Calculated results with some random noise added

{"compound": "monoclinic ZrO2", "space_group": "P2_1/c, #14", "system": "yttrium dopant on a zirconium site adjacent to the fluorine interstitial", "method": "approximate DFT-HSE06", "remark": "Y_Zr–F_i(0) can rearrange into a lower defect; the host may rearrange around Y_Zr–F_i(0); Y_Zr–F_i can rearrange into a lower defect", "(0/2-) thermodynamic transition level above the valence band edge [eV]": 1.74}
{"compound": "θ-Al2O3", "system": "platinum interstitial migration, q = 0", "method": "approximate DFT-HSE06", "migration energy barrier along the [0 1 0] direction [eV]": 1.21}
{"compound": "4H-SiC", "space_group": "P63mc", "system": "Sc on Si's site next to Ti on Si's site", "method": "approximate DFT-HSE06", "pairing energy for Sc_{Si}^{-} + Ti_{Si}^{0} ⇌ (Sc_{Si}–Ti_{Si})^{-} (positive if bound) [eV]": 0.28}
{"compound": "beta-Ga2O3", "space_group": "C2/m", "system": "Ge on Ga's site next to a vacancy of Ga", "method": "approximate DFT-HSE06", "remark": "v_Ga can rearrange into a lower defect", "pairing energy for Ge_{Ga}^{+} + V_{Ga}^{3-} ⇌ (Ge_{Ga}–V_{Ga})^{2-} (positive if bound) [eV]": 1.23}
{"compound": "c-Si", "system": "aluminum on a lattice site adjacent to the oxygen interstitial", "method": "approximate DFT-HSE06", "pairing energy for Al_{Si}^{-} + O_{i}^{0} + 2 h⁺ ⇌ (Al_{Si}–O_{i})^{+} (positive if bound) [eV]": 0.43}
{"compound": "sinoite (Si2N2O)", "system": "oxygen-site vacancy adjacent to the hydrogen interstitial", "method": "approximate DFT-HSE06", "pairing energy for V_{O}^{0} + H_{i}^{-} ⇌ (V_{O}–H_{i})^{-} (positive if bound) [eV]": 0.76}
{"compound": "ZrSiO4", "space_group": "I41/amd", "system": "Al on Si's site next to N on O's site", "method": "approximate DFT-HSE06", "remark": "Al_Si–N_O(+6) has rearranged away from the named sites; Al_Si–N_O(+6) may not be converged; Al_Si–N_O(+4) has rearranged away from the named sites", "(6+/4+) thermodynamic transition level above the valence band edge [eV]": 1.02}
{"compound": "orthorhombic HfO2", "space_group": "Pca2_1, #29", "system": "fluorine dopant on an oxygen site adjacent to a nitrogen dopant on an oxygen site", "method": "approximate DFT-HSE06", "remark": "the host may rearrange around F_O–N_O(+6); F_O–N_O(+6) may not be converged; F_O–N_O(+5) may not be converged", "(6+/5+) thermodynamic transition level below the conduction band edge [eV]": 5.44}
{"compound": "wurtzite AlN", "space_group": "P63mc", "system": "Y on Al's site next to interstitial H", "method": "approximate DFT-HSE06", "(+/-) thermodynamic transition level above the valence band edge [eV]": 3.91}
{"compound": "hexagonal La2O3", "space_group": "P-3m1, #164", "system": "nitrogen dopant on an oxygen site adjacent to the hydrogen interstitial", "method": "approximate DFT-HSE06", "remark": "N_O–H_i(+5) may not be converged; N_O(+4) may not be converged", "pairing energy for N_{O}^{4+} + H_{i}^{+} ⇌ (N_{O}–H_{i})^{5+} (positive if bound) [eV]": -0.43}
{"compound": "BeO", "space_group": "P63mc", "system": "Pd migration by the interstitial mechanism, wurtzite, charge 0", "method": "approximate DFT-HSE06", "(0 0 1) in-plane migration barrier [eV]": 0.63}
{"compound": "zinc-blende AlAs", "system": "vacancy-mediated nitrogen diffusion on the arsenic sublattice, q = -1", "method": "approximate DFT-r2SCAN", "migration barrier in all three dimensions [eV]": 1.95}
{"compound": "monoclinic HfZrO4", "space_group": "Pc, #7", "system": "aluminum dopant on a hafnium site adjacent to a nitrogen dopant on an oxygen site, ordered alloy structure", "method": "approximate DFT-HSE06", "remark": "the host may rearrange around Al_Hf–N_O(+6); Al_Hf–N_O(+6) may not be converged; the host may rearrange around Al_Hf(+1); the host may rearrange around N_O(+5); N_O(+5) may not be converged", "pairing energy for Al_{Hf}^{+} + N_{O}^{5+} ⇌ (Al_{Hf}–N_{O})^{6+} (positive if bound) [eV]": 3.26}
{"compound": "bixbyite In2O3", "space_group": "Ia-3, #206", "system": "fluorine dopant on an oxygen site adjacent to an indium-site vacancy", "method": "approximate DFT-HSE06", "remark": "the host may rearrange around F_O–v_In(+1)", "pairing energy for F_{O}^{+} + V_{In}^{0} ⇌ (F_{O}–V_{In})^{+} (positive if bound) [eV]": 1.03}
{"compound": "h-BN", "space_group": "P6_3/mmc, #194", "system": "silicon dopant on a boron site adjacent to a nitrogen-site vacancy", "method": "approximate DFT-HSE06", "pairing energy for Si_{B}^{+} + V_{N}^{0} ⇌ (Si_{B}–V_{N})^{+} (positive if bound) [eV]": 2.9}
{"compound": "cubic MgO", "space_group": "Fm-3m, #225", "system": "nitrogen dopant on an oxygen site adjacent to the hydrogen interstitial", "method": "approximate DFT-HSE06", "(0/2-) thermodynamic transition level above the valence band edge [eV]": 6.43}